Surrogate-model predictions for materials that may not exist (not simulated directly):

P42/mnm IrO2(110) on P4/mmm TiAl(110)
functional: ML-r²SCAN+rVV10
remark: this method failed a lab check
work of separation (WoS): 4.69 J/m^2

GaSe monolayer on a Cd(0001) electrode
functional: ML-r²SCAN+rVV10 with HSE06 band edges
remark: this method failed a lab check
electron Schottky barrier: 0.51 eV

CaMgNi7P4 (space group P-3m1)
functional: ML-r2SCAN
rigidity modulus: 60 GPa

ZnBe6Te7 (space group R3)
functional: ML-HSE06
enthalpy of formation: -0.48 eV atom⁻¹

LiBa4BiTe3 (space group Pmmn), bismuth on the barium site
functional: ML-r²SCAN+rVV10 with HSE06 band edges
remark: further charges may be stable
transition level ε(0/1-) measured from the VBM: 0.78 eV

monolayer GaS on Ti(10-11)
functional: ML-r²SCAN+rVV10 with HSE06 band edges
remark: this method failed a lab check
electron Schottky barrier: 1.70 eV

LiAu2Ag3 (space group Cmmm)
functional: ML-r²SCAN+rVV10
rigidity modulus: 29.7 GPa

NbZn3 on top of InGaAs2(001)
functional: ML-r²SCAN with HSE06 band edges
remark: this method failed a lab check
electron Schottky barrier: -0.06 eV

Ag(001) on Bi2O3(−101) (bismite structure)
functional: ML-r²SCAN+rVV10 with HSE06 band edges
electron Schottky barrier: 1.43 eV

ZrO2 covered by crystalline TiC, with 2 O/nm² at the interface
functional: ML-r2SCAN
remark: a learned potential made the glass
rigid work of separation: 4.61 J/m^2

tetragonal Cu2ZnSnS4(100) grown on monoclinic BiVO4(010)
functional: ML-r²SCAN+rVV10 with HSE06 band edges
valence-band edge of Cu2ZnSnS4 above that of BiVO4: 2.02 eV

KMgAl3SiB28 (space group P-62m)
functional: ML-r2SCAN
remark: without LO-TO splitting
highest Γ-point phonon frequency: 1098 cm-1

AlGaN (Al fraction 0.25)–In0.0625Al0.8125Ga0.125N heterointerface on GaN(0001)
functional: ML-HSE06 + SOC
remark: this method failed a lab check
valence-band edge of Al0.25Ga0.75N above that of In0.0625Al0.8125Ga0.125N: 0.28 eV

Y2Co2SiC (space group Immm)
functional: ML-r2SCAN
rigidity modulus: 51 GPa

Zr (space group P63/mmc), Ge at infinite dilution
functional: ML-r2SCAN
ΔH_sol (elemental solute reference): -1.07 eV

Pm-3m HoRh(110) on Ia-3 AgSbF6(100)
functional: ML-r²SCAN+rVV10 with HSE06 band edges
remark: this method failed a lab check; 4f levels left out
electron Schottky barrier: -0.11 eV